Estimated by a model fitted to DFT

Calculations on Mn substituting for Al next to Sb at an Al site in α-Al2O3 with ML-estimated HSE06 (remark: shallow levels aren't counted) yield an energy of the -2/-3 transition above the valence band top of 7.35 eV.
Calculations on an extra, interstitial O atom beside P substituting for Hf in monoclinic HfO2 with surrogate HSE06 (remark: shallow levels aren't counted) yield a thermodynamic -3/-5 level above the valence band of 5.57 eV.